Machine-learning estimates for known or invented materials:

ScTa₃Fe₂Bi₄O₁₈ [Cm]
functional: ML-r²SCAN+U
maximum on-site magnetic moment: 4 Bohr magnetons

Sc₂NbO₄(AsO₄) [I4/m]
functional: ML-r²SCAN
energy offset between the first and second valence bands: 0.01 eV

LiCrCl₅ [C2/c]
functional: ML-r²SCAN shifted to the HSE06 gap
predicted absorption onset relative to the band gap: 0.09 eV

Lu₂VMoN₂ [P4/nmm]
functional: ML-r²SCAN
elastic anisotropy (universal index): 0.22

LiLu₂CuSe₄ [P2/m]
functional: ML-r²SCAN+rVV10
T_Debye: 258 K

NdFeIrO₆ [P3̄1c]
functional: ML-r²SCAN and HSE06
electronic polarizability: 19 Å³ per formula unit

Rb2Li3BO4 [R3m]
functional: ML-r²SCAN shifted to the HSE06 gap
direct-transition absorption onset at α = 1 × 10⁴ cm⁻¹: 6.2 eV

Mn₃Cr₉Re₇Sn₃Ir₃ [P4/nmm]
functional: ML-r²SCAN
current spin polarisation P: -2 %

Hf₃Al₃N [Fd3̄m]
functional: ML-r²SCAN
Im ε_inter at ħω = 0.5 eV: 72

glassy cobalt-iron-zirconium-boron (60 at.% Co, 23 at.% Fe, 10 at.% Zr and 7 at.% B)
functional: ML-r²SCAN
remark: a learned potential made the glass
average bond length d_avg: 2.57 angstrom

LuAuAs₂(101) surface [P4/nmm]
functional: ML-r²SCAN
direction-averaged surface stress (tensile positive): 1.0 N/m

CuTe₄Au [P1]
functional: ML-HSE
n: 4.6

PdAs₂(110) (Pa3̄)/ZrOS(100) (P2₁3)
functional: ML-r²SCAN+rVV10
d_min (film–substrate): 2.1 angstrom

CsAg₂CdAlS₄ [P2/c], at a temperature of 300 K
functional: ML-r²SCAN+rVV10
median group velocity of heat-carrying phonons: 1.4 km/s

Hf₂ZnSi [P2₁/m]
functional: ML-r²SCAN
Im ε_inter at ħω = 1.5 eV: 16

Y₄AgTeS₂ [P2/m]
functional: ML-r²SCAN
plasmonic quality factor −ε_1/ε_2 at 633 nm: 0.2

Ba3Nb2O8 [R-3m]
functional: ML-GW (G0W0 from r²SCAN)
predicted min. direct gap (incl. SOC): 6.9 eV

CaBiVO₅ [Pbca], at a temperature of 300 K
functional: ML-r²SCAN
lattice component of thermal diffusivity: 0.8 mm²/s

TaNMoMn [P4mm]
functional: ML-r²SCAN
luminous transmittance of a 10 nm thick film: 19 %

RbNp(SO₄)₂ [P2₁/c]
functional: ML-r²SCAN
v_m: 2.3 km/s

BaScZn3 [Cmcm]
functional: ML-r²SCAN
mass density: 5.3 g/cm^3

SrMg₅Si₃ [Cmcm]
functional: ML-r²SCAN
electronic density of states at the Fermi level N(E_F): 0.035 per eV per atom

CaY₃O₂N₂ [I4̄2m]
functional: ML-r²SCAN
Im ε_inter at ħω = 2 eV: 0.36

Ca2Au7Ga2 [C2/m]
functional: ML-r²SCAN
electronic density of states at the Fermi level N(E_F): 0.33 per eV per atom

MoSe₂(0001) (P6₃/mmc)/SnO₂(100) (P4₂/mnm)
functional: ML-r²SCAN+rVV10
d_min (film–substrate): 3.1 angstrom

BiAl3N4 [P-43m], (210) surface, from the bulk band edges
functional: ML-HSE
E_vac − E_CBM: 3.0 eV

MgO3 [Pmmn]
functional: ML-r²SCAN
band gap pressure coefficient: -2 meV/GPa

Y6Cr9Cu3O40 [Amm2]
functional: ML-r²SCAN+U shifted to the HSE06 gap
refractive index n (λ = 589 nm): 2.3

AlV₃C₃O₃ [P2₁/c], neutral vanadium vacancy, V-rich conditions
functional: ML-r²SCAN
formation energy before geometry optimization: 7 eV

K2MnSiS4 [I-42m]
functional: ML-r²SCAN
magnon bandwidth: 3 meV

P3121 GeO2(01-11) on I4/mmm Ca2ZnN2(001)
functional: ML-r²SCAN+rVV10
interface dipole potential step ΔV: 4.0 eV

scheelite-type LiBiMo₂O₈ [I4̄]
functional: ML-r²SCAN shifted to the HSE06 gap
Abbe value: 19